These calculated values have been blurred a little, so none is exact

Formula, Symmetry, System, Method, Remark, Result
baddeleyite-type HfO2, -, Si on Hf's site next to Ti on Hf's site, approximate HSE06, -, binding energy (positive if they attract) (Si_Hf(-1) + Ti_Hf(-1) → Si_Hf–Ti_Hf(-2)) 0.3 eV
β-Ga2O3, C2/m, complex of Li on the Ga sublattice and Si on the Ga sublattice at nearest-neighbour separation, approximate HSE06, -, binding energy of the neutral pair 3.69 eV
In2O3, -, "Ni interstitial [+2], bixbyite, unpaired electrons: 2", approximate HSE06, -, migration barrier (in all three dimensions) 0.96 eV
α-quartz SiO2, P3221, C_O-C_Si pair, approximate HSE06, C_O–C_Si(-2) has rearranged away from the named sites, complex binding energy for total charge -2 1.05 eV
diamond-cubic Ge, Fd-3m, substitutional As on the Ge site adjacent to one Ga atom in place of a host Ge atom, approximate HSE06, -, complex binding energy with E_F at the valence band's top 0.73 eV
wurtzite GaN, P63mc, complex of the C-on-Ga substitution and the Ga monovacancy at nearest-neighbour separation, approximate HSE06, -, reaction energy gain for C_Ga(+1) + v_Ga(+1) → C_Ga–v_Ga(+2) 1.29 eV
wurtzite AlN, P63mc, Si on the Al sublattice directly beside the Ti-on-Al substitution, approximate HSE06, -, binding energy (positive if they attract) (Si_Al(+1) + Ti_Al(-1) + e⁻ → Si_Al–Ti_Al(-1)) 0.76 eV
zinc-blende ZnS, -, Cl_S-Na_Zn pair, approximate HSE06, -, binding energy for all-neutral constituents 4.41 eV
4H-SiC, P63mc, C_i-C_i pair, approximate HSE06, -, binding energy of the complex formed via C_i(0) + C_i(+1) → C_i–C_i(+1) 4.79 eV
"hafnon, HfSiO4", -, 1NN complex of the V_Hf defect with the Ti_Hf substitutional defect, approximate HSE06, the host may rearrange around Ti_Hf–v_Hf(+2); the host may rearrange around v_Hf(+2), binding energy for E_F pinned at the valence band's top 0.73 eV
zinc-blende GaAs, -, nearest-neighbor pair of a hydrogen interstitial and silicon replacing an arsenic atom, approximate HSE06, -, pair binding energy for a Fermi level at the valence band's top 0.79 eV
fluorite CaF2, -, vacancy left by a missing F atom directly beside a vacancy left by a missing F atom, approximate HSE06, at or just beyond a band edge in HSE06, -1/-2 thermodynamic level (from VBM) 9.76 eV
C, Fd-3m, one N atom in place of a host C atom next to Al at a site normally held by C, approximate HSE06, -, energy of the 0/-1 transition below the conduction band bottom 0.97 eV
HfZrO4, Pc, "Ga_Hf-W_Hf complex, an ordered alloy", approximate HSE06, a level of Ga_Hf–W_Hf may be missing, stabilization energy of the pair in Ga_Hf(-1) + W_Hf(-1) → Ga_Hf–W_Hf(-2) 0.35 eV
Y2O3, Ia-3, "Ru interstitial, q = +1, bixbyite, unpaired electrons: 1", approximate r2SCAN, "If the spin changes on the way, to 3 unpaired electrons, the barrier in r2SCAN could be as low as 2.10 eV; If the spin changes on the way, to 3 unpaired electrons, the barrier in HSE06 could be as low as 2.14 eV", migration enthalpy (in all three dimensions) 2.42 eV
sphalerite-type CdTe, -, Na on Cd's site next to a vacancy of Cd, approximate HSE06, -, energy gain upon Na_Cd(-1) + v_Cd(0) + h⁺ → Na_Cd–v_Cd(0) 1.16 eV
rutile GeO2, -, N-on-O substitution and N at a site normally held by O on neighbouring sites, approximate HSE06, the host may rearrange around N_O–N_O(+4), position of the +4/+3 level above the VBM 0.22 eV
silicon, -, nearest-neighbor pair of phosphorus replacing a silicon atom and gold in place of one silicon atom, approximate HSE06, -, (+1/0) level measured from the valence band maximum 0.38 eV
corundum (Al2O3), -, N_O-Zr_Al pair, approximate HSE06, -, position of the -1/-2 level above the VBM 7.93 eV
Ti, P63/mmc, "Ti-site Pd with an adjacent Ti vacancy, hcp", approximate r2SCAN, -, hopping barrier for long-range diffusion (within the (0 0 1) plane) 0.93 eV
SnO2, -, "N on interstitial sites, q = +3, rutile", approximate HSE06, -, migration energy (along [0 0 1]) 1.08 eV
zinc-blende InP, -, P on In's site, approximate HSE06, -, E(+1/0) − E_VBM 0.65 eV
hexagonal BN, -, Mg on the B site paired with substitutional O on the N sublattice, approximate HSE06, -, fixed-charge binding energy for Mg_B(-1) + O_N(+1) → Mg_B–O_N(0) 3.98 eV
"crystalline InGaZnO4, with Ga and Zn ordered in rows", -, empty Zn lattice site directly beside an interstitial H atom, approximate HSE06, the host may rearrange around v_Zn(0), "binding energy, neutral complex from neutral partners 3.77 eV"